Surrogate-model predictions for materials that may not exist (not first-principles results).

NaNbO3 (P63/mmc) was studied in ML-DFT (r2SCAN), where its shear modulus equals 50 GPa.
the Fe (110)–Sr<sub>2</sub>TiO<sub>4</sub> (001) interface was studied in ML-r²SCAN+rVV10 (remark: this method failed a lab check), where its work of separation equals 1.24 J/m².
Within ML-evGW0, GaSeO (P2<sub>1</sub>/c) is found to have an estimated band gap of 2.31 eV.
CsF (100)/CoB (210) was studied in ML-r²SCAN+rVV10 (remark: this method failed a lab check), where its work of separation equals 0.49 J/m².
Within ML-DFT (r2SCAN), MnAlGe(112) surface (I4mm) (from the bulk band edges) is found to have an ionization potential of 4.70 eV.
Within ML-HSE06 + spin-orbit coupling, Cs2NbVS5 (Cm) is found to have a hole mass of 2.84 m_e.
Within ML-hybrid DFT (HSE06), a H interstitial defect in orthorhombic BiVO<sub>4</sub> (remark: further charges may be stable) is found to have a transition level above valence band (+1/0) of 2.34 eV.
Within ML-DFT (r2SCAN), AuSn on GaN(000-1) is found to have an interface energy of 1.31 J/m².